ML-r2SCAN meta-GGA gives RbY2MgAl3 [Immm] a plasma frequency ωp of 2.30 eV.
ML-r2SCAN meta-GGA gives Y2MoN3 [P63mc] a plasma frequency ωp of 1.81 eV.
ML-r2SCAN meta-GGA predicts that Sc5Rh2Al5 [Immm, no. 71] has a plasma frequency ωp of 2.69 eV.
ML-r2SCAN meta-GGA gives Ca3Ni2Si4 [C2/m] a plasma frequency ωp of 3.65 eV.
ML-r2SCAN meta-GGA predicts that Ti5Al2Zn3Ga4 [I4/mmm, no. 139] has a plasma frequency ωp of 3.00 eV.
ML-r2SCAN meta-GGA gives Ca16InCo3Sn3Pd [C2/c, no. 15] a plasma frequency ωp of 1.36 eV.
ML-r2SCAN meta-GGA gives La5GaTe4 [I4/m, no. 87] a r2SCAN plasma frequency of 2.95 eV.
ML-r2SCAN+rVV10 gives Ge18As4Au3Se15S6 [P4/mbm, no. 127] a plasma frequency ωp of 1.95 eV.
ML-r2SCAN meta-GGA predicts that Ba10Ca5Zn3 [P31m, no. 157] has a plasma frequency ωp of 1.09 eV.
ML-r2SCAN meta-GGA predicts that Mo6NiMg2 [P-62m, no. 189] has a plasma frequency ωp of 3.60 eV.
ML-r2SCAN meta-GGA gives Sr2Ni2Ir [Immm, no. 71] a plasma frequency ωp of 3.52 eV.
ML-r2SCAN meta-GGA gives Ca4Ga2Sn5 [P4/mmm, no. 123] a plasma frequency ωp of 4.58 eV.